A fitted model's guesses.

ML-HSE06 predicts that PbAl2F8 (I4_1/acd, tetragonal) has an electronic permittivity of 2.31.